ML-HSE gives a Li interstitial in WN₂ (space group P6₃/mmc) (remark: further charges may be stable) a charge-state transition level (+/0) referenced to the VBM of 1.74 eV. ML-HSE gives Fe on Ga's site in Sr3Ga2As4 (space group C2/c) (remark: further charges may be stable) a charge-state transition level (+/0) referenced to the VBM of 0.01 eV. ML-r2SCAN with HSE06 band edges predicts that S on the Cr site in CrAgS₂ (space group P6₃/mmc) (remark: further charges may be stable) has a charge-state transition level (+/0) referenced to the VBM of 0.68 eV. ML-r2SCAN+rVV10 with HSE06 band edges predicts that N incorporated on the O sublattice in C₁₆H₁₆O₅S (space group P-1) (remark: further charges may be stable) has a charge-state transition level (+/0) referenced to the VBM of 0.40 eV.